Estimated by a model fitted to DFT

formula; functional; remark; ideal work of separation (W_sep) [J m-2]
Cmcm YGe3(010) on Cmce CoGe2(111); ML-r²SCAN+rVV10; -; 2.5
cubic NbC (100)/orthorhombic NbB (111) junction; ML-r²SCAN+rVV10; -; 3.3
P63/mcm Zr5Si3(10-10) on Cmcm YSi(001); ML-r²SCAN+rVV10; -; 2.7
cubic TiN (100)/antifluorite Na2Te (110) junction; ML-r²SCAN+rVV10; this method failed a lab check: work of separation; 0.4